Machine-learning estimates, not calculations

anatase TiO2 in I41/amd, nearest-neighbor pair of a beryllium atom at an interstitial site and rhenium at a titanium site; estimated HSE06 (remark: shallow levels aren't counted); thermodynamic +5/+4 level above the valence band: 2.52 eV
bixbyite In2O3 in Ia-3, O interstitial with the Ni_In substitutional defect as its nearest neighbour; ML-HSE06 (remark: shallow levels aren't counted); transition level for +2/+1 relative to the VBM: 0.25 eV
beta-Ga2O3 in C2/m, K atom at an interstitial site paired with interstitial Na; ML-HSE06; binding energy at E_F = the conduction band's bottom: -0.21 eV
ferroelectric orthorhombic HfO2, nitrogen atom at an interstitial site beside a fluorine interstitial; ML-HSE06; binding energy of the pair in charge state +1: 0.9 eV
YOF in R-3m, diffusing Hf interstitials [+4], rhombohedral; ML-predicted r2SCAN; migration barrier: 2.17 eV
diamond cubic Si in Fd-3m, C interstitial next to an extra Li atom between lattice sites; ML-HSE06; binding energy (positive if they attract) (C_i(-1) + Li_i(+1) + e⁻ → C_i–Li_i(-1)): 1.3 eV
4H-SiC, As occupying one C site immediately neighbouring As on the Si sublattice; ML-estimated HSE06; binding energy of the pair in charge state 0: 0.47 eV
HfZrO4 in Pc, nearest-neighbor pair of Li replacing a Zr atom and a Ga_Hf substitution, an ordered alloy; surrogate HSE06; binding energy with pair and constituents neutral: 1.14 eV
rutile GeO2, nearest-neighbor pair of a N atom at an interstitial site and a Zr atom occupying a Ge site; ML-HSE06; binding energy (positive if they attract) (Zr_Ge(0) + N_i(+2) → Zr_Ge–N_i(+2)): 0.33 eV
zinc-blende GaP, Na substituting for Ga paired with a vacant P site; ML-predicted HSE06 (remark: shallow levels aren't counted); ε(-2/-3) referenced to the valence band edge: 1.94 eV
α-Al2O3 in R-3c, La on Al's site next to interstitial vanadium (V, which isn't a vacancy); ML-predicted DFT-HSE06 (remark: shallow levels aren't counted); ε(+/0) − Ev: 6.15 eV
alpha-quartz SiO2 in P3221, P on Si's site next to S on O's site; estimated HSE06 (remark: shallow levels aren't counted); ε(+1/-1) above the valence band maximum: 5.55 eV
zinc-blende SiGe in F-43m, first-neighbour pair formed by the Fe_i defect and Cd on the Si sublattice, an ordered alloy; ML-HSE06 (remark: shallow levels aren't counted); 0/-1 ionization level above the VBM: 0.49 eV
monoclinic ZrO2, Ga_Zr-Li_i complex; estimated HSE06 (remark: shallow levels aren't counted); E(+2/+1) − E_VBM: 0.33 eV
ZnTe in F-43m, As on interstitial sites with charge +3, zinc-blende; ML-estimated r2SCAN; migration barrier: 0.98 eV
β-Si3N4 in P63/m, Ti occupying one Si site paired with Ti at a site normally held by Si at nearest-neighbour distance; estimated HSE06; charge-conserving binding energy for Ti_Si(-1) + Ti_Si(0) → Ti_Si–Ti_Si(-1): 0.35 eV
ZrSiO4 in I41/amd, Cd_Zr substitution beside Al on the Si site; ML-predicted HSE06 (remark: shallow levels aren't counted); depth of the -1/-2 level below the CBM: 5.1 eV
C in Fd-3m, Re migration by the interstitial mechanism, diamond-cubic, charge 0; ML-estimated r2SCAN; migration barrier: 3.36 eV
CuAu-I ordered InGaAs2, Cu on In's site next to Mg on Ga's site, an ordered alloy; ML-predicted HSE06 (remark: shallow levels aren't counted); -1/-2 charge-state transition energy above the VBM: 0.34 eV
ceria (CeO2), nearest-neighbor pair of a manganese atom at an interstitial site and substitutional molybdenum on the cerium sublattice; surrogate HSE06; binding energy for all-neutral constituents: 1.15 eV
zincite (ZnO), Ta_Zn substitution beside substitutional In on the Zn sublattice; estimated HSE06 (remark: shallow levels aren't counted); (+4/+3) level measured from the valence band maximum: 1.35 eV
CdTe in F-43m, Sr_Cd with a neighbouring V_Cd carrying total charge -2, zinc-blende; ML-predicted r2SCAN; migration enthalpy: 1.47 eV
InGaZnO4 in P2/m, La_Ga-Mn_In complex, an ordered alloy; surrogate HSE06 (remark: shallow levels aren't counted); transition level above valence band (+2/+1): 0.32 eV
rhombohedral LaAlO3 in R-3c, Ga_La-N_i complex; surrogate HSE06; association energy for Ga_La(0) + N_i(+3) → Ga_La–N_i(+3): 1.9 eV
hafnon, HfSiO4, nearest-neighbor pair of a manganese interstitial and magnesium in place of one hafnium atom; ML-HSE06; pair binding energy for a Fermi level at mid-gap: 2.25 eV
wurtzite AlN in P63mc, S on the N sublattice directly beside Ga substituting for N; ML-predicted HSE06 (remark: shallow levels aren't counted); ε(+1/0) referenced to the valence band edge: 3.22 eV
Ge-I, complex of Ni substituting for Ge and Ti on the Ge site; ML-HSE06 (remark: shallow levels aren't counted); 0/-2 level relative to the VBM: 0.43 eV